A fitted model's guesses for known or invented materials

At the ML-DFT-r2SCAN level, the (120) orthorhombic calcium magnesium molybdenum nitride Ca2MgMoN4 surface (Pmn21) shows a specific surface energy of 0.97 J/m^2.

According to ML-DFT-r2SCAN, rhombohedral iron iridium indium boride Fe2Ir5InB2 (R3m) has a plasma frequency ωp of 2.82 eV.

According to ML-DFT-r2SCAN, tetragonal potassium samarium molybdenum oxide KSmMo2O8 (I-4) (remark: without LO-TO splitting) has a highest phonon wavenumber at q = 0 (without LO–TO splitting) of 913 cm-1.

According to ML-DFT-r2SCAN, rhombohedral scandium aluminum thallium sulfide ScAlTl2S4 (R-3m) has a static dielectric constant of 33.2.

According to ML-DFT-r2SCAN, orthorhombic hafnium zirconium molybdenum nitride HfZrMo2N4 (Cmmm) has a bulk modulus B of 295 GPa.

At the ML-DFT-r2SCAN level, Fe4Pd15Ag (P4/mmm) shows a plasma frequency ωp of 5.16 eV.

According to ML-r2SCAN+rVV10, indium phosphorus oxide glass (In0.82P0.18O1.68) (remark: a learned potential made the glass) has a ΔEf of -1.97 eV per atom.

At the ML-DFT-r2SCAN level, monoclinic La-Pd-Ag compound La2Pd2Ag3 (C2/m) shows a shear modulus of 23.7 GPa.

According to ML-DFT-r2SCAN, orthorhombic lanthanum silver silicide La5Ag2Si2 (Cmce) has a plasma frequency ωp of 1.81 eV.

According to ML-DFT-r2SCAN, the (11-20) trigonal Zr16Si4P5N15 surface (P3m1) has a specific surface energy of 2.06 J/m^2.

According to ML-DFT-r2SCAN, trigonal Al-Nb-Co compound AlNb3Co8 (P3m1) has an estimated E_gap of 0.00 eV.

At the ML-RPBE level, the (031) orthorhombic niobium yttrium nitride NbY3N4 surface (Amm2) shows an energy of carbon adsorption with the revised Perdew–Burke–Ernzerhof (RPBE) functional of 2.69 eV.